formula & symmetry & theory & maximum local moment m_max [μ_B] \\
\hline
Ta2Mn3Fe9Ni12Ge30 & Pc & ML-r²SCAN & 3.51 \\
Ga₆ReO₁₂ & R32 & ML-r2SCANh & 0.54 \\
Zr₂RuO₆ & P4̄2₁m & ML-r²SCAN & 1.12 \\
Ni5Sn3Pd10Rh6 & P21/c & ML-r2SCAN+rVV10 & 1.02 \\
MnZnSi & Pnma & ML-r²SCAN & 3.33 \\
CeRhGe₃ & I4mm & ML-r²SCAN & 0.91 \\
MoCu₄P & P4/nmm & ML-r²SCAN & 0.41 \\
Mn₂₁O₂₃ & P1 & ML-r2SCAN+U+rVV10 & 4.2 \\